Crystal, Space group, Case, Functional, Heat capacity weighted anharmonic linewidth percent of frequency
AmAl2AcO6, No. 147, 300 K, ML-r2SCAN, 2.38
NaAlAs2O7, P-1, at 300 K, ML-r2SCAN, 2.91
CdCaBaAs2, No. 36, 300 K, ML-r²SCAN+rVV10, 1.65
ZrTi2SnGe2P6O24, P-1, at 300 K, ML-r²SCAN+U, 4.21
Mg5SrAs4, No. 164, 300 K, ML-r2SCAN, 3.57
Li6AsS5At, No. 1, 300 K, ML-r²SCAN+rVV10, 4.42
RuBiO3, No. 2, 300 K, ML-r²SCAN+U, 2.68
Bi5AgTe8, No. 216, 300 K, ML-r²SCAN+rVV10, 5.70